Neural-network predictions (not calculations):

AuGa–Ga2AsP(001) interface
functional: ML-r2SCAN with HSE06 band edges
remark: this method failed a lab check
electron Schottky barrier: 1.26 eV

RbMnTe2 [Pnnm]
functional: ML-DFT-r2SCAN
compression modulus: 21.5 GPa

hafnium monosilicide [P213]
functional: ML-PBEsol + spin-orbit coupling
electron-phonon resistivity at 300 K: 32.4 uOhm cm

La2PrTa3O12 [C2/c]
functional: ML-HSEsol
high-frequency relative permittivity: 4.09

Si0.4375Ge0.5625/Si0.46875Ge0.53125 heterojunction, strained to Si (001)
functional: ML-HSE06 + spin-orbit coupling
remark: this method failed a lab check
valence band step from Si0.46875Ge0.53125 to Si0.4375Ge0.5625: 0.04 eV

AsO10S2 [Pm]
functional: ML-r2SCAN+rVV10
remark: without LO-TO splitting
highest Γ-point phonon frequency: 1399 1/cm

O3Sr2Zn [Pnma], zinc-on-oxygen antisite defect (ZnO), at the defect's most favorable μ limit
functional: ML-r2SCAN with HSE06 band edges
remark: further charges may be stable
defect formation energy at mid-gap: 2.79 eV

amorphous silicon titanium boron sodium oxide (Si0.4Ti0.24B0.22Na0.14O1.68)
functional: ML-r2SCAN+rVV10
remark: a learned potential made the glass
Young's modulus: 54 GPa

Th(110) with an Al(110) overlayer, lattice match 4
functional: ML-r2SCAN+rVV10
remark: this method failed a lab check
ideal work of separation (W_sep): 2.50 J/m2

amorphous lanthanum aluminum hafnium zirconium oxide (La0.38Al0.3Hf0.23Zr0.09O1.66)
functional: ML-DFT-r2SCAN
remark: a learned potential made the glass
ε(0): 19.0

slawsonite (strontium aluminosilicate)
functional: ML-DFT-r2SCAN
compression modulus: 83 GPa

BeBi2Na3O8Y [P21212]
functional: ML-DFT-r2SCAN
low-frequency dielectric constant: 15.8

B2O5Pb2 [P1], aluminum atom occupying a lead lattice site (AlPb), at the defect's most favorable μ limit
functional: ML-r2SCAN with HSE06 band edges
remark: further charges may be stable
defect formation energy at mid-gap: 1.52 eV

SiGe(110) covered by V2AlC(0001)
functional: ML-r2SCAN+rVV10 with HSE06 band edges
remark: this method failed a lab check
electron Schottky barrier: 0.62 eV

Ba3Y on amorphous SiO2
functional: ML-DFT-r2SCAN
remark: a learned potential made the glass; this method failed a lab check
effective work function: 2.83 eV

zinc diarsenide [I4122]
functional: ML-r2SCAN+rVV10
estimated band-gap energy: 0.66 eV

Mg5SSe4 [Immm], potassium atom occupying a magnesium lattice site (KMg)
functional: ML-DFT-HSE06
remark: further charges may be stable
trap level Et − Ev (-/0): 0.07 eV

amorphous P16Ge12Te35Se37
functional: ML-r2SCAN+rVV10
remark: a learned potential made the glass
Young's modulus: 17.2 GPa

CdSe/Hg0.5Zn0.5S heterojunction, strained to GaAs (110)
functional: ML-HSE06 + spin-orbit coupling
remark: this method failed a lab check
conduction band step from CdSe to Hg0.5Zn0.5S: -0.24 eV

Sr3Ca2AgPdRh4 [I-4m2]
functional: ML-DFT-r2SCAN
plasma frequency ωp: 2.76 eV

cubic magnesium silicide, interstitial gold (Au(i))
functional: an ML model of the study of a defect (r2SCAN, against HSE06's band edges)
remark: further charges may be stable
defect formation energy E_f (EF at midgap, most favorable chemical potentials): 1.62 eV

ZnSe(111)A with a Ta3B2(100) overlayer
functional: ML-r2SCAN+rVV10
remark: this method failed a lab check
ideal work of separation (W_sep): 2.39 J/m2

Cu2CdSnSe2S2 [C2], C on Se's site, in the growth that favours it most
functional: ML-r2SCAN with HSE06 band edges
remark: further charges may be stable
defect formation energy at mid-gap: 4.09 eV

β-In0.25Ga1.75O3/β-Al0.75Ga1.25O3 on β-Al0.5In0.25Ga1.25O3(−201)
functional: an ML model of a dielectric-dependent hybrid + spin-orbit coupling
remark: this method failed a lab check
valence band step from β-Al0.75Ga1.25O3 to β-In0.25Ga1.75O3: 0.19 eV